Estimates, from a fitted model

For each compound: ML-estimated static dielectric constant; ML-estimated enthalpy of formation [eV/at.]; ML-estimated high-frequency relative permittivity
Sm0.99Ca0.01VO3: 16.9 -3.27 4.85
Br1 K3 O1 S3 W1: 6.3 -1.50 3.30
B2 Mn1 Ni2 O6: 8.7 -2.06 3.57
Au2 Gd4 S9: 15.9 -1.59 7.9
O3 Sm1 Y1: 20.9 -3.87 4.05
F2 Hg1 Rb1: 9.8 -2.00 2.97
Mg1 O6 Sc2 Sn1: 14.3 -3.17 3.75
La2 S6 W1: 18.5 -1.62 7.7
LiNbZn0.99Ni0.01O4: 14.5 -2.51 4.08
Al3 Ca4 Nd1 O10: 12.8 -3.46 3.23
B3 O10 Sm1 Sr4: 10.9 -3.24 3.02
Ca4 Fe3 La2 Nd1 S13: 20.2 -1.82 7.1
PbBiO2I0.85Br0.15 (I4/mmm): 36.4 -1.15 6.7
SrSn0.34Mn0.66O3: 28.9 -2.55 5.3
B3 Cu4 Gd1 O10: 9.0 -2.04 3.88
Cu1 I2: 7.9 -0.23 6.9
Hf1 Ir1 O6 Sr2 (C2/m): 17.8 -2.77 6.0
Cl1 I1 Sn1: 30.7 -0.81 6.3
Al1 Mg2 O6 Ta1: 14.9 -3.22 3.61
Li1 O2 Pr1: 23.2 -3.10 4.07
Na3BF6: 5.9 -3.13 1.67
Ca0.1Mg0.9O: 11.1 -3.11 3.06
Al1 Be1 H1 S5 Ti1: 13.9 -1.14 6.6
K2Zn0.99Pb0.01Si2O6: 6.4 -2.71 2.49
Bi2 Cl1 Fe1 O4: 26.2 -1.42 5.8
Sr1.9Ca0.1YTaCe0.016O6.032: 25.3 -3.50 3.98
Ag1 C2 La1 O6: 10.4 -2.01 3.18
K2 O9 S2 Sr2: 9.4 -2.49 2.57
Tb4ZnCrH10O15: 12.1 -2.11 3.53
Mn2 O5 Sm1: 19.5 -2.64 5.7
Ca2 Eu1 O6 Ta1 (I4/m): 27.1 -3.44 4.06
Br1 In5 O7: 12.3 -1.82 4.16